Ti5VCo6 (Immm, No. 71) / ML-r2SCAN / specific isochoric heat capacity c_v at T = 298 K 0.42 kJ/(kg K)
SrYAgSe3 (Cmcm, No. 63) / ML-r2SCAN+rVV10 / specific isochoric heat capacity c_v at T = 298 K 0.28 kJ/(kg K)
Ti15Ni3Au2 (P1, No. 1) / ML-r2SCAN / specific isochoric heat capacity c_v at T = 298 K 0.36 kJ/(kg K)
zinc monoantimonide (P21/c, No. 14) / ML-r2SCAN+rVV10 / specific isochoric heat capacity c_v at T = 298 K 0.26 kJ/(kg K)
KBiClF3 (Pbca, No. 61) / ML-r2SCAN / specific isochoric heat capacity c_v at T = 298 K 0.40 kJ/(kg K)
CoNiGaAs (Pmn21) / ML-r2SCAN / specific isochoric heat capacity c_v at T = 298 K 0.35 kJ/(kg K)
HfZnN2 (I-42d, No. 122) / ML-r2SCAN / specific isochoric heat capacity c_v at T = 298 K 0.28 kJ/(kg K)
Ba3YAlSe6 (R-3c, No. 167) / ML-r2SCAN+rVV10 / specific isochoric heat capacity c_v at T = 298 K 0.26 kJ/(kg K)